Rough figures, taken from calculations and perturbed at random.

[approximate DFT-HSE06] The (2−/3−) level's depth below the conduction band minimum for nitrogen at the arsenic position paired with a gallium vacancy (N_As–V_Ga) in GaAs is about 0.6 eV.
The interface segregation energy E_seg with respect to bulk Si that approximate DFT-r2SCAN assigns to zinc occupying Ge or Si lattice sites at the interface of germanium on (110)-oriented silicon (0.8×10¹⁴ per cm²) is about -0.90 eV.
According to approximate DFT-r2SCAN, the work of separation W_sep without relaxation for the a-ZrO₂–crystalline Ta₃MoN₄ interface, interfacial oxygen 7 nm⁻² (remark: a learned potential made the glass) equals about 4.64 J/m^2.
Approximate DFT-r2SCAN | the Rh host with Sn solute at T = 400 K | free energy of grain boundary segregation | -0.51 eV
Question: For silver hopping between interstitial positions in bixbyite Sc₂O₃ (Ia3̄, cubic, q = +1), what is the 3D migration energy barrier Em in approximate DFT-HSE06? Answer: 1.2 eV.
With approximate DFT-r2SCAN, the interface segregation energy E_seg with respect to bulk Ge for F as an interstitial at the interface of Si0.5Ge0.5 on Ge(001) (0.78×10¹⁴ per cm²) (remark: the alloy is an ordered stand-in) is -0.2 eV.
Within the approximate DFT-HSE06 approximation, the association energy for neutral defects (energy released on pairing) for Al on Ti's site next to Sc on Ti's site in tetragonal SrTiO3 (I4/mcm) (remark: sensitive to the host's soft mode; the perfect host can distort, which the reference lacks; the host may rearrange around Al_Ti–Sc_Ti(0)) takes the value about 0.44 eV.
The 3D migration energy barrier Em obtained with approximate DFT-r2SCAN for vacancy-mediated germanium diffusion on the platinum sublattice in Pt is about 1.01 eV.
Our approximate DFT-r2SCAN estimate of the 3D migration energy barrier Em for aluminum hopping between interstitial positions in ZnTe (q = +1) is 1.34 eV.
For ZrSeS on HfS3 (remark: this method failed a lab check: barrier for holes), approximate r2SCAN+rVV10 with HSE06 band edges gives the valence band offset of the bottom layer with respect to the top layer as about -0.7 eV.
This section concerns an a-Ta₂O₅ gate dielectric on Si (remark: a learned potential made the glass; this method failed its lab check), whose hole tunneling barrier in approximate r2SCAN with hybrid band edges is about 4.01 eV.
The approximate PBE0 result for the association energy for (Mg_B-N_B)•• formed from Mg_B• + N_B• (energy released on pairing) of magnesium at the boron position paired with a nitrogen antisite on the boron site (Mg_B–N_B) in h-BN is about 1.51 eV.
